# Values estimated by a neural network for possibly hypothetical materials

SrCu2Se2 [Fddd], neutral Se vacancy, Se-rich by ML-r2SCAN+rVV10 -> formation energy E_f 3.1 eV
Ag2HgSiS3Se [Cm], neutral vacant Ag site (VAg), Ag-rich by ML-r2SCAN+rVV10 -> formation energy E_f 0.5 eV
MgAlAsTe [P3m1], neutral vacant Te site (VTe), Te-rich by ML-r2SCAN+rVV10 -> formation energy E_f 3.4 eV
Ni2MnReO6 [P21/c], neutral vacant O site (VO), O-rich by ML-DFT-r2SCAN -> formation energy E_f 3.9 eV
BaYScTe4 [Pnma], neutral vacant Ba site (VBa), Ba-rich by ML-DFT-r2SCAN -> formation energy E_f 5.3 eV
Y3CrWO6S3 [P63/m], neutral W vacancy, W-rich by ML-DFT-r2SCAN -> formation energy E_f 10.8 eV
SmBiAl2O6 [R3], neutral vacant O site (VO), O-rich by ML-DFT-r2SCAN -> formation energy E_f 5.5 eV
MgIn2Ge3Te2 [C2], neutral vacant Te site (VTe), Te-rich by ML-DFT-r2SCAN -> formation energy E_f 2.7 eV
SiSb4Se7 [P-3m1], neutral Si vacancy, Si-rich by ML-r2SCAN+rVV10 -> formation energy E_f -0.4 eV
TiAs2O7 [Pa-3], neutral vacant O site (VO), O-rich by ML-r2SCAN+U -> formation energy E_f 2.0 eV
Sc3TlO6 [R3], neutral vacant O site (VO), O-rich by ML-DFT-r2SCAN -> formation energy E_f 3.1 eV
Ni5Ag3 [I-42m], neutral vacant Ni site (VNi), Ni-rich by ML-DFT-r2SCAN -> formation energy E_f 0.7 eV
BeP2 [Pna21], neutral P vacancy, P-rich by ML-DFT-r2SCAN -> formation energy E_f 3.1 eV
Y3Ni6Ir2 [Im-3m], neutral vacant Y site (VY), Y-rich by ML-DFT-r2SCAN -> formation energy E_f 3.5 eV
Sr3NbN4 [I4/mmm], neutral vacant N site (VN), N-rich by ML-DFT-PBEsol -> formation energy E_f -0.7 eV
YScCSe [P-6m2], neutral C vacancy, C-rich by ML-DFT-r2SCAN -> formation energy E_f 1.0 eV